Machine-learned estimates follow: all values approximate what the named method would give, and none is a calculation or measurement. Some random noise has been added.

If estimated HSE06 is used for a Mn interstitial defect neighboring a Ni interstitial defect in 2H-WSe$_2$, the resulting pairing energy for neutral pair from neutral constituents (energy released on pairing) is 0.84 eV.
Question: For the titanium(0001)-on-Ga-terminated 211 MAX-type Ti$_{2}$GaC(0001) interface carrying B at an areal density of 5.3 nm^-2 (remark: this method has passed no lab check, and failed one on pairs that react), what is the relaxed adhesion energy (work per area to split the interface, minimized over which surface keeps the impurity) in estimated r2SCAN+rVV10? Answer: about 3.6 J m-2.
[estimated r²SCAN] The dopant segregation energy (best interface site relative to the semiconductor interior, negative if the interface is preferred) for one Ga atom in place of a host Si atom sitting between the trivanadium silicide (A15) film and the silicon(110) surface (remark: an idealized interface) is -0.6 eV.
Method: estimated HSE06; property: binding energy (positive if they attract) (between neutral defects); structure: interstitial Au next to interstitial Pt in HfSiO4 (I41/amd); value: 4.05 eV.
Within the estimated r2SCAN+rVV10 approximation, the work of separation after relaxation for aluminum(111) in contact with B-terminated aluminium diboride-type vanadium diboride (0001) across an interface containing B impurities at 1.1e15 cm⁻² (remark: this method has passed no lab check, and failed one on pairs that react) takes the value 2.18 J m-2.
For cadmium(0001) deposited over O at a dose of 5.8e14 cm^-2 on M′-fergusonite-type yttrium tantalate ($\bar{1}$11) (remark: not checked against measurements), the work of separation (relaxed, with the impurity staying on whichever surface gives the lower energy) expected from estimated r²SCAN is 0.8 J m-2.
